AlZrO4 (P21/c, #14), (010) slab, from the bulk band edges by ML-r²SCAN → ionization energy 6.85 eV
amorphous 24.2La2O3·38.5SiO2·37.3TiO2 by ML-r²SCAN (remark: a learned potential made the glass) → formation energy -3.32 eV/atom
PdCrSiO6 (P42nm, #102) by ML-r2SCAN and PBEsol+U → static dielectric constant 27.7
hcp Os, dilute Cu impurity by ML-r²SCAN → heat of solution from its element 1.38 eV